ML estimates for possibly hypothetical materials (not calculations)

compound, symmetry, method, single-crystal elastic constant C12 [GPa]
orthorhombic Nd3Co3Al intermetallic, Cmcm, ML-r2SCAN, 54
orthorhombic BiY4S5 (bismuth yttrium sulfide), Immm, ML-r2SCAN, 28
orthorhombic Mg3Ni4Ge2 (magnesium nickel germanide), C2221, ML-r2SCAN, 77
tetragonal ZrCoIn5 intermetallic, P4/mmm, ML-r2SCAN, 51